Surrogate-model predictions for real and hypothetical materials (not calculations):

rock-salt potassium fluoride (100)/M-LiTa3O8(110) heterostructure / ML-r²SCAN+rVV10 with HSE06 band edges / valence band offset Ev(KF) − Ev(LiTa3O8): -0.37 eV
LiSiC in P-3m1, (0001) face / ML-r2SCAN / E_vac − EF: 2.50 eV
non-crystalline silicon gallium germanium oxide (Si0.74Ga0.18Ge0.08O1.91) / ML-r²SCAN+rVV10 (remark: a learned potential made the glass) / energy of formation from the elements: -2.68 eV/atom
RbCrP2Se7 in C2 / ML-r²SCAN+rVV10 / valence-band hole effective mass: 2.92 mₑ
CaAlNbO5 in C2/c, Nb-on-Al antisite (NbAl), in the growth that favours it most / ML-r²SCAN with HSE06 band edges (remark: further charges may be stable) / defect formation energy E^f for a mid-gap Fermi level: -1.93 eV
fcc platinum(111) on top of α-Li3N(10-10) / ML-r²SCAN+rVV10 (remark: this method failed a lab check) / work of separation (WoS): 1.99 J m-2
alumina/crystalline WMoN2 interface, interfacial oxygen 4.5 nm⁻² / ML-r2SCAN (remark: a learned potential made the glass; this method failed a lab check) / eWF: 5.09 eV
YPtSn in P-62m, migration of the Y vacancy, path: the easiest / ML-r²SCAN on a learned potential's paths / barrier height for migration: 2.42 eV
Ti5V3Ga15 in P-3m1, Ga and V on each other's sites, charge: 0 / ML-r2SCAN / formation energy of a pair of neighbouring anti-site defects: 1.63 eV
fcc gold(111) on top of cubic ZrRh3(100), coincidence cell 2 / ML-r²SCAN+rVV10 (remark: this method failed a lab check) / work of separation (WoS): 3.61 J m-2
amorphous Zr81Al12Si7 oxide / ML-r²SCAN with HSE06's shift (remark: a learned potential made the glass; this method failed a lab check) / predicted Tauc optical gap: 5.20 eV
iron in aluminum at 450 K / ML-r2SCAN / grain boundary segregation free energy: -0.36 eV